Q: What does ML-r2SCAN+U+rVV10 give for TaTiInCoNiO9 (P-1)?
A: The shear modulus is 88 GPa.

Task: estimate the ML-r2SCAN+rVV10 result for the VTi2S3 homobilayer (remark: this method failed a lab check).
Answer: work of separation 0.43 J/m²

Q: What does ML-PBE0 give for Mo7Ti(As2O7)8 (P-1)?
A: The estimated band gap is 3.0 eV.

Q: What does ML-r2SCAN+rVV10 with HSE06 band edges give for the As (0001)/1L-BiOI junction (remark: this method failed a lab check)?
A: The electron barrier is -0.2 eV.

Task: estimate the ML-r2SCAN+rVV10 result for monolayer HfSe2 on Cr(110).
Answer: unrelaxed work of separation 1.9 J/m²

Q: What does ML-r2SCAN+rVV10 give for Ca6Zn4Si3Ge2S20 (P-1) (remark: without LO-TO splitting)?
A: The highest zone-center phonon is 565 cm-1.

Task: estimate the ML-RPBE result for the (0 0 1) surface plane of scandium palladium germanide (Sc3Pd4Ge4) (Immm).
Answer: adsorption energy of H by RPBE -0.3 eV

Q: What does ML-DFT (r2SCAN) give for largely disordered SbTa on top of amorphous Al2O3, with 7 interfacial O atoms per nm² (remark: a learned potential made the glass)?
A: The unrelaxed work of separation is 1.8 J/m².

Q: What does ML-r2SCAN+rVV10 with HSE06 band edges give for Dy (10-10) (P63/mmc) on Sr4As2O (001) (I4/mmm) (remark: this method failed a lab check; 4f levels left out)?
A: The electron barrier is 0.0 eV.

Task: estimate the ML-DFT (r2SCAN) result for Li3AlF6 (R-3).
Answer: hole mass 13 m_e

Task: estimate the ML-r2SCAN+rVV10 result for the Cu (111)/1L-SnS junction.
Answer: unrelaxed work of separation 1.0 J/m²

Task: estimate the ML-DFT (r2SCAN) result for the (1 0 0) surface plane of SnSi2O2 (Cmc21).
Answer: surface energy 0.9 J/m2